Machine-learning estimates, not calculations

{"formula": "YF3", "case": "Co_int(0), orthorhombic", "xc": "estimated HSE06", "hopping barrier for long-range diffusion [eV]": 0.73}
{"formula": "beta-Ga2O3", "case": "nearest-neighbour pair of F at an interstitial site and a vacancy on the Ga sublattice", "xc": "ML-estimated HSE06", "stabilization energy of the pair in v_Ga(-1) + F_i(-1) → v_Ga–F_i(-2) [eV]": 0.96}
{"formula": "hexagonal GaN", "case": "O_N substitutional defect with the Li_i defect as its nearest neighbour", "xc": "ML-estimated HSE06", "binding energy (Fermi level at the valence band's top) [eV]": -0.55}
{"formula": "monoclinic ZrO2", "case": "one Re atom in place of a host Zr atom in the first coordination shell of one Ti atom in place of a host Zr atom", "xc": "ML-estimated HSE06", "neutral complex dissociation energy [eV]": 0.26}
{"formula": "AlAs", "case": "vacancy-mediated S_As (V_As partner) [0], zinc-blende", "xc": "estimated r2SCAN", "energy barrier for diffusion (excluding formation) [eV]": 2.57}
{"formula": "ZrN", "case": "Ag_Zr bound to a nearest-neighbour Zr vacancy, rock-salt", "xc": "ML-predicted r2SCAN", "migration barrier [eV]": 3.4}
{"formula": "Si3N4", "sg": "P63/m", "case": "I migration by the interstitial mechanism, β-phase, charge +3", "xc": "ML-estimated r2SCAN", "rate-limiting migration barrier [eV]": 0.53}
{"formula": "Ge", "sg": "Fd-3m", "case": "interstitially diffusing Se carrying total charge 0, diamond-cubic", "xc": "ML-HSE06", "diffusion barrier [eV]": 1.34}
{"formula": "bixbyite Sc2O3", "case": "yttrium atom occupying a scandium site beside a Be_Sc substitution", "xc": "ML-estimated HSE06", "remark": "shallow levels aren't counted", "thermodynamic charge transition level (0/-1) from the valence band [eV]": 1.14}
{"formula": "zinc-blende InP", "case": "C substituting P and migrating via a P vacancy in the +2 charge state", "xc": "surrogate r2SCAN", "activation energy for migration [eV]": 2.26}
{"formula": "tetragonal rutile SnO2", "case": "nearest-neighbor pair of interstitial sodium and an indium atom occupying a tin site", "xc": "ML-predicted HSE06", "pair binding energy for a Fermi level at the valence band's top [eV]": -0.02}
{"formula": "wurtzite AlN", "sg": "P63mc", "case": "Be on Al's site next to Mo on Al's site", "xc": "ML-HSE06", "remark": "shallow levels aren't counted", "ε(+2/+1) above the valence band maximum [eV]": 1.5}
{"formula": "α-Al2O3", "sg": "R-3c", "case": "P on Al's site next to interstitial C", "xc": "ML-predicted HSE06", "remark": "shallow levels aren't counted", "energy of the +2/0 transition above the valence band top [eV]": 3.91}
{"formula": "3C-SiC", "sg": "F-43m", "case": "O substituting for Si beside a Li atom occupying a Si site", "xc": "ML-estimated HSE06", "binding energy with pair and constituents neutral [eV]": 3.21}
{"formula": "LaAlO3", "case": "interstitial Cr carrying total charge +4, rhombohedral", "xc": "ML-r2SCAN", "activation energy for migration [eV]": 1.93}
{"formula": "cuprite Cu2O", "case": "K_i interstitial beside sodium at a copper site", "xc": "ML-predicted HSE06", "binding energy (positive if they attract) (Fermi level at the valence band's top) [eV]": 0.12}
{"formula": "rutile TiO2", "sg": "P42/mnm", "case": "Mg on Ti's site next to Sb on Ti's site", "xc": "ML-HSE06", "remark": "shallow levels aren't counted", "+1/-1 ionization level above the VBM [eV]": 0.42}
{"formula": "diamond cubic Si", "sg": "Fd-3m", "case": "Pt occupying one Si site next to a single Cl interstitial", "xc": "ML-estimated HSE06", "fixed-charge binding energy (q = 0) [eV]": 1.23}
{"formula": "cubic BN", "case": "W at a site normally held by B in the first coordination shell of a vacancy left by a missing B atom", "xc": "surrogate HSE06", "remark": "shallow levels aren't counted", "energy of the +1/0 transition above the valence band top [eV]": 2.15}
{"formula": "α-quartz SiO2", "case": "diffusing N interstitials with charge 0", "xc": "ML-estimated HSE06", "rate-limiting migration barrier [eV]": 1.44}
{"formula": "polar orthorhombic HfO2", "case": "Y replacing a Hf atom paired with a Be interstitial", "xc": "ML-HSE06", "remark": "shallow levels aren't counted", "position of the -1/-3 level above the VBM [eV]": 5.58}
{"formula": "bixbyite In2O3", "case": "Mn on In's site next to a vacancy of O", "xc": "ML-HSE06", "remark": "shallow levels aren't counted", "transition level above valence band (+3/+2) [eV]": 0.56}
{"formula": "CuAu-I ordered InGaAs2", "sg": "P-4m2", "case": "1NN complex of the P_Ga substitutional defect with a single Cl interstitial, an ordered alloy", "xc": "surrogate HSE06", "binding energy, neutral complex from neutral partners [eV]": 1.18}
{"formula": "bixbyite Y2O3", "case": "C at an O site next to Ca at an Y site", "xc": "estimated HSE06", "energy released by the reaction C_O(-1) + Ca_Y(-1) → C_O–Ca_Y(-2) [eV]": -0.32}